Learned estimates of DFT results (not calculations)

a-WGeOx (W:Ge = 80:20) / ML-r2SCAN with HSE06's shift (remark: a learned potential made the glass; this method failed a lab check) / index of refraction (n) for 633 nm light: 1.859
a-Zr–H (68 at.% Zr and 32 at.% H, ρ = 1.776 g/cm³) / ML-r2SCAN with HSE06's shift (remark: a learned potential made the glass; this method failed a lab check) / index of refraction (n) for 633 nm light: 2.367
a-Al-Hf-O-N (cation ratio Al:Hf = 82:18, N/(N+O) = 0.43) / ML-r2SCAN with HSE06's shift (remark: a learned potential made the glass; this method failed a lab check) / index of refraction (n) for 633 nm light: 1.984
a-Sr–B–N (89 at.% Sr, 6 at.% B and 5 at.% N, ρ = 2.417 g/cm³) / ML-r2SCAN with HSE06's shift (remark: a learned potential made the glass; this method failed a lab check) / index of refraction (n) for 633 nm light: 2.280
a-Zr-Hf-O-N (cation ratio Zr:Hf = 68:32, N/(N+O) = 0.34) / ML-r2SCAN with HSE06's shift (remark: a learned potential made the glass; this method failed a lab check) / index of refraction (n) for 633 nm light: 2.454
amorphous germanium titanium oxide (Ti/(Ge+Ti) = 0.09) / ML-r2SCAN with HSE06's shift (remark: a learned potential made the glass; this method failed a lab check) / index of refraction (n) for 633 nm light: 1.665
amorphous Ti37C31H32 at 1.987 g/cm³ / ML-r2SCAN with HSE06's shift (remark: a learned potential made the glass; this method failed a lab check) / index of refraction (n) for 633 nm light: 2.652
a-Ta0.64Ba0.22Si0.14Ox / ML-r2SCAN with HSE06's shift (remark: a learned potential made the glass; this method failed a lab check) / index of refraction (n) for 633 nm light: 1.932
amorphous Hf42Al26Mg18Ta14 oxide / ML-r2SCAN with HSE06's shift (remark: a learned potential made the glass; this method failed a lab check) / index of refraction (n) for 633 nm light: 1.956
a-Mg0.35Sn0.25Si0.24Ga0.16Ox / ML-r2SCAN with HSE06's shift (remark: a learned potential made the glass; this method failed a lab check) / index of refraction (n) for 633 nm light: 1.778
a-Si-La-Al-Mg-O-N (cation ratio Si:La:Al:Mg = 49:23:16:12, N/(N+O) = 0.08) / ML-r2SCAN with HSE06's shift (remark: a learned potential made the glass; this method failed a lab check) / index of refraction (n) for 633 nm light: 1.734
a-Hf0.55Zr0.23P0.22Ox / ML-r2SCAN with HSE06's shift (remark: a learned potential made the glass; this method failed a lab check) / index of refraction (n) for 633 nm light: 1.963